Throughout this document, values are a machine-learned model's estimates of what the named functional would produce, not calculations or measurements. Some random noise has been added.

The dopant segregation energy (best interface site relative to the semiconductor interior, negative if the interface is preferred) obtained with ML-r2SCAN for a substitutional Ge atom at the Y5Ge3/Si(111) interface (remark: an idealized interface) is -0.16 eV.
Note that the ML-r2SCAN+rVV10 relaxed separation energy per unit area for Sn(100) on Ti-ended 312 MAX-type Ti3SiC2(0001) with a sheet density of 1.1e15 B atoms per cm² between them (remark: this method has passed no lab check, and failed one on pairs that react) is 2.2 J/m2.
For the relaxed separation work for the NiAl(110)/Hf-ended orthorhombic perovskite-type SrHfO3(101) stack with 12.1 atoms/nm² of H between the layers (remark: not checked against measurements), the ML-r2SCAN value is 0.5 J/m2.
Note that the ML-r2SCAN segregation energy (dopant energy at the best interface site minus that inside the semiconductor) for Te on a host lattice site at the plane of contact between alpha-FeSi2 and Si(001) (remark: an idealized interface) is about -1.80 eV.
In ML-HSE06, the association energy (energy released on pairing, with all species neutral) associated with the Ni_Ge substitutional defect as a nearest neighbour of one O atom in an interstitial position in SiGe, ordered as zinc blende (the real alloy is random) is about 0.03 eV.
Q: What is the ML-r2SCAN segregation energy (final minus initial energy as the dopant leaves the semiconductor interior for the best interface site) for the Mn interstitial located at the Si(110)/Au boundary (remark: an idealized interface)? A: -1.6 eV.
Entry for interstitial Co at the interface of Rh on Si(001) (remark: an idealized interface): ML-r2SCAN interfacial dopant segregation energy = about -2.01 eV.
Here the relaxed separation work for a film of Ag(001) on rutile-type SnO2(110) with C at 11.6 atoms per nm² at the interface (remark: not checked against measurements) is given by ML-r2SCAN as about 0.32 J/m2.
Within ML-HSE06, the binding energy (energy released when two neutral defects form a neutral pair) for Si containing an extra Fe atom between lattice sites and Sr occupying one Si site as nearest neighbours comes to 2.40 eV.
Question: For the Ta(110)/BaO-ended cubic perovskite-type BaTiO3(001) stack with 13.7 atoms of Mg per square nanometre between the layers (remark: this method failed a lab check: a work of adhesion's change between two substrates), what is the relaxed adhesion energy (work per area to split the interface, minimized over which surface keeps the impurity) in ML-r2SCAN+rVV10? Answer: 0.93 J/m2.
